Neural-network predictions for materials that may not exist (not first-principles results):

Compound & Theory & Specific interface energy γi [J/m2] \\
\hline
CaAu₅/AlN(0001) Schottky contact & ML-r²SCAN & 1.17 \\
TiGa3 on 3C-SiC(110) & ML-r²SCAN & 2.26 \\
Hf on AlGaAs2(001) & ML-r²SCAN & -0.41 \\
AuCu/AlP(001) Schottky contact & ML-r²SCAN & 0.78 \\
Pt3Sn on diamond(111) & ML-r²SCAN & 3.69 \\
LaCu₂/AlN(0001̄) Schottky contact & ML-r²SCAN & 1.35 \\
Pt₃In/α-Ga₂O₃(0001) Schottky contact & ML-r²SCAN & 1.33 \\
VAu2 on O-terminated diamond(110) & ML-r²SCAN & -1.64 \\
HfGe/6H-SiC(0001̄) Schottky contact & ML-r²SCAN & 1.86 \\
NbC/GaP(110) Schottky contact & ML-r²SCAN & 0.66 \\
YRh5 on AlGaN2(0001) & ML-r²SCAN & 0.44 \\
Gd/SiGe(110) Schottky contact & ML-r²SCAN & -2.54 \\
La/AlGaAs₂(001) Schottky contact & ML-r²SCAN & -3.35 \\
Y3Si5 on Ga2AsP(110) & ML-r²SCAN & -0.06 \\
Zr on GaSb(110) & ML-r²SCAN & -0.83 \\
Nb₃Ge/AlGaN₂(0001) Schottky contact & ML-r²SCAN & 0.70 \\
MoAl5 on Ge(110) & ML-r²SCAN & 1.07 \\
ZrNi2Ga on SiGe(110) & ML-r²SCAN & 0.26 \\
Zr₅Te₄/3C-SiC(110) Schottky contact & ML-r²SCAN & 1.97 \\
Y₂C/Si(111) Schottky contact & ML-r²SCAN & -0.39 \\
C₄₉-TiSi₂/GaSb(110) Schottky contact & ML-r²SCAN & 1.10 \\
Re/AlGaN₂(0001) Schottky contact & ML-r²SCAN & 2.23 \\
Nb₃Te/Ge(110) Schottky contact & ML-r²SCAN & 0.54 \\
Sc on InAlAs2(110) & ML-r²SCAN & -2.55 \\
HfSi2 on CdZnTe2(001) & ML-r²SCAN & 0.33 \\
HfOs on AlN(000-1) & ML-r²SCAN & 2.74 \\
Nb3Sn on GaN(000-1) & ML-r²SCAN & 0.50 \\
V₂AlC/GaP(110) Schottky contact & ML-r²SCAN & 0.59 \\
Zr₂Ga/ZnS(001) Schottky contact & ML-r²SCAN & -0.49 \\
TaRh₃/diamond(110) Schottky contact & ML-r²SCAN & 4.39 \\
Sc₃CoC₄/BP(110) Schottky contact & ML-r²SCAN & 0.63 \\
Pd₂B/Si(111) Schottky contact, with Hf segregated at the interface & ML-r²SCAN & -0.14 \\